CdS₁₋ₓTeₓ (x = 0.9375)/MgTe heterojunction on CdTe(001) by ML-HSE06 + spin-orbit coupling (remark: this method failed a lab check) => electron barrier from the first layer into the second 1.12 eV
InP/Zn0.25Mg0.75Se on Zn0.03Cd0.97S(110) by ML-HSE06 + spin-orbit coupling (remark: this method failed a lab check) => electron barrier from the first layer into the second 0.57 eV